Estimated by a model fitted to DFT

ML-r2SCAN+rVV10 gives a zinc-blende BN (110)/B6O (01-12) stack an interfacial work of separation of 1.8 J/m2. ML-r2SCAN+rVV10 predicts that Fm-3m Cu(100) on I4/mmm Sm2O2Te(103) (remark: this method failed a lab check: work of separation) has an interfacial work of separation of 1.26 J/m2. ML-r2SCAN+rVV10 predicts that a CoB (110)/NiAl (110) stack has an interfacial work of separation of 4.21 J/m2. ML-r2SCAN+rVV10 gives a NbAs (103)/PtGe2 (010) stack an interfacial work of separation of 1.67 J/m2. ML-r2SCAN+rVV10 predicts that Ce (001) on AlF3 (11−20) (remark: this method failed a lab check: a work of adhesion's change between two substrates) has an interfacial work of separation of 0.93 J/m2. ML-r2SCAN+rVV10 predicts that a Ti2InN (0001)/Li2S (111) stack (remark: this method failed a lab check: work of separation) has an interfacial work of separation of 1.08 J/m2. ML-r2SCAN+rVV10 predicts that an InTe (100)/ScPt3 (100) stack has an interfacial work of separation of 2.09 J/m2. ML-r2SCAN+rVV10 gives a BaAg2 (011)/Sc2O2S (0001) stack (remark: this method failed a lab check: work of separation) an interfacial work of separation of 0.69 J/m2. ML-r2SCAN+rVV10 predicts that I4/mcm Fe2B(001) on Pm-3m HoMg(100) has an interfacial work of separation of 3.82 J/m2. ML-r2SCAN+rVV10 predicts that an Y4C5 (010)/LaTaO4 (011) stack (remark: this method failed a lab check: work of separation) has an interfacial work of separation of 1.61 J/m2. ML-r2SCAN+rVV10 gives a Hf (10-10)/ZnTe (110) stack (remark: this method failed a lab check: work of separation) an interfacial work of separation of 1.95 J/m2. ML-r2SCAN+rVV10 predicts that an YCu5 (0001)/ScPd3 (111) stack has an interfacial work of separation of 3.73 J/m2. ML-r2SCAN+rVV10 predicts that Fm-3m Pd(111) on F-43m AlAs(111)A (remark: this method failed a lab check: work of separation) has an interfacial work of separation of 2.69 J/m2. ML-r2SCAN+rVV10 predicts that a HfC (100)/ZrRu (111) stack has an interfacial work of separation of 3.2 J/m2. ML-r2SCAN+rVV10 gives a CdCl2 (0001)/GaAs (111)B stack an interfacial work of separation of 0.24 J/m2. ML-r2SCAN+rVV10 gives a Zr3AlN (001)/TaIrTe4 (001) stack an interfacial work of separation of 1.48 J/m2. ML-r2SCAN+rVV10 predicts that a Bi2SiO5 (110)/GeF2 (100) stack has an interfacial work of separation of 0.96 J/m2. ML-r2SCAN+rVV10 gives a PtAl (100)/NbAs2 (20-1) stack an interfacial work of separation of 2.05 J/m2. ML-r2SCAN+rVV10 gives a Ga2AsP (001) [zincblende (100)]/BaMg2As2 (0001) stack an interfacial work of separation of 1.11 J/m2. ML-r2SCAN+rVV10 gives a CuSe2 (010)/HfB12 (110) stack an interfacial work of separation of 2.37 J/m2. ML-r2SCAN+rVV10 gives Pm-3m HfRu(100) on I4/mmm SnF4(001) (remark: this method failed a lab check: work of separation) an interfacial work of separation of 2.6 J/m2. ML-r2SCAN+rVV10 gives a ThN (111)/MgGeO3 (110) stack (remark: this method failed a lab check: work of separation) an interfacial work of separation of 2.41 J/m2. ML-r2SCAN+rVV10 gives an Au (111)/ScAlO3 (100) stack (remark: this method failed a lab check: work of separation) an interfacial work of separation of 0.86 J/m2. ML-r2SCAN+rVV10 predicts that an As2Te3 (001)/BaCu2Se2 (101) stack has an interfacial work of separation of 0.63 J/m2. ML-r2SCAN+rVV10 predicts that a ZnF2 (100)/CuAlS2 (101) stack has an interfacial work of separation of 1.28 J/m2. ML-r2SCAN+rVV10 predicts that Cu3Au (111) on ZrSiO4 (101) (remark: this method failed a lab check: a work of adhesion's change between two substrates) has an interfacial work of separation of 1.05 J/m2. ML-r2SCAN+rVV10 gives an OsP2 (010)/ZnCl2 (110) stack an interfacial work of separation of 0.81 J/m2. ML-r2SCAN+rVV10 predicts that a MgGeAs2 (001)/ZnIn2Te4 (100) stack has an interfacial work of separation of 1.23 J/m2. ML-r2SCAN+rVV10 predicts that a MgCu2 (111)/Au (110) stack has an interfacial work of separation of 3.2 J/m2. ML-r2SCAN+rVV10 predicts that a TiGa3 (112)/ZnPtF6 (01-12) stack (remark: this method failed a lab check: work of separation) has an interfacial work of separation of 1.46 J/m2. ML-r2SCAN+rVV10 gives a Sc5Si3 (0001)/body-centered cubic W (110) stack an interfacial work of separation of 4.09 J/m2. ML-r2SCAN+rVV10 predicts that an Al (110)/CuAl (10-1) stack has an interfacial work of separation of 2.41 J/m2.